Values estimated by a neural network for known or invented materials (not first-principles results).

Si$_{15}$H$_7$ClO$_3$S in P-1; ML-r2SCAN with spin–orbit coupling; r2SCAN gap with the coupling 1.86 eV
RbPS6 in Pca21; ML-r2SCAN with spin–orbit coupling; r2SCAN gap with the coupling 2.46 eV
BaRaTe$_2$ in P6$_3$/mmc; ML-r2SCAN with spin–orbit coupling; r2SCAN gap with the coupling 1.83 eV
La$_5$AlSi$_2$O$_{13}$ in Pm; ML-r2SCAN with spin–orbit coupling; r2SCAN gap with the coupling 4.84 eV
Rb2HfSe3 in Cmcm; ML-r2SCAN with spin–orbit coupling; r2SCAN gap with the coupling 1.69 eV
Ba3SnTe4 in Cmmm; ML-r2SCAN with spin–orbit coupling; r2SCAN gap with the coupling 1.83 eV
Ra(SCN)Cl in P21/m; ML-r2SCAN with spin–orbit coupling; r2SCAN gap with the coupling 4.60 eV
FrAgBr4 in C2/c; ML-r2SCAN with spin–orbit coupling; r2SCAN gap with the coupling 0.94 eV
Ba2Ge7O16 in R-3; ML-r2SCAN with spin–orbit coupling; r2SCAN gap with the coupling 3.83 eV
Na$_2$GaAlTe$_4$ in I-4; ML-r2SCAN with spin–orbit coupling; r2SCAN gap with the coupling 2.08 eV
CaZn(AsO$_4$)F in C2/c; ML-r2SCAN with spin–orbit coupling; r2SCAN gap with the coupling 4.03 eV
Li$_3$Bi$_2$ScO$_6$ in Pbca; ML-r2SCAN with spin–orbit coupling; r2SCAN gap with the coupling 2.73 eV
Cs$_2$LiTiSb$_2$ in Ibam; ML-r2SCAN with spin–orbit coupling; r2SCAN gap with the coupling 0.63 eV
Cu3Mg3MnO8 in C2/m; ML-r2SCAN with spin–orbit coupling; r2SCAN gap with the coupling 1.00 eV
Cs$_6$OBr$_4$ in R-3c; ML-r2SCAN with spin–orbit coupling; r2SCAN gap with the coupling 2.36 eV
CdIn$_4$As$_4$Te in R3m; ML-r2SCAN with spin–orbit coupling; r2SCAN gap with the coupling 0.00 eV
Sr$_2$LuTaTe$_6$ in P2$_1$/c; ML-r2SCAN with spin–orbit coupling; r2SCAN gap with the coupling 0.28 eV
Lu$_2$MgO$_4$ in Cmcm; ML-r2SCAN with spin–orbit coupling; r2SCAN gap with the coupling 3.66 eV
K$_2$BaSbF in P4/mmm; ML-r2SCAN with spin–orbit coupling; r2SCAN gap with the coupling 0.79 eV
Cs$_3$La$_3$(PO$_4$)$_4$ in C2/c; ML-r2SCAN with spin–orbit coupling; r2SCAN gap with the coupling 5.24 eV
Zn$_{12}$H$_{22}$MgS$_{14}$ in C2; ML-r2SCAN with spin–orbit coupling; r2SCAN gap with the coupling 3.44 eV
InPtF$_7$ in P2$_1$/c; ML-r2SCAN with spin–orbit coupling; r2SCAN gap with the coupling 2.15 eV
RbZrF$_5$ in Cmce; ML-r2SCAN with spin–orbit coupling; r2SCAN gap with the coupling 6.90 eV
SrCdAs4O12 in P21/c; ML-r2SCAN with spin–orbit coupling; r2SCAN gap with the coupling 3.43 eV
KLiCaH$_4$ in P2$_1$/m; ML-r2SCAN with spin–orbit coupling; r2SCAN gap with the coupling 3.96 eV
SrBa$_2$Po$_3$ in Immm; ML-r2SCAN with spin–orbit coupling; r2SCAN gap with the coupling 1.23 eV
Ag$_2$GaAlO$_4$ in P-3m1; ML-r2SCAN with spin–orbit coupling; r2SCAN gap with the coupling 1.49 eV
RaAgSF in P4/nmm; ML-r2SCAN with spin–orbit coupling; r2SCAN gap with the coupling 1.78 eV
Sr$_4$AsPCl$_2$ in P2/m; ML-r2SCAN with spin–orbit coupling; r2SCAN gap with the coupling 1.59 eV
La$_2$ZrS$_5$ in Pnma; ML-r2SCAN with spin–orbit coupling; r2SCAN gap with the coupling 1.44 eV
Cs$_4$RbAgSb$_2$ in R-3m; ML-r2SCAN with spin–orbit coupling; r2SCAN gap with the coupling 1.21 eV
Cs$_3$Ca$_2$CdF$_9$ in P-3m1; ML-r2SCAN with spin–orbit coupling; r2SCAN gap with the coupling 6.38 eV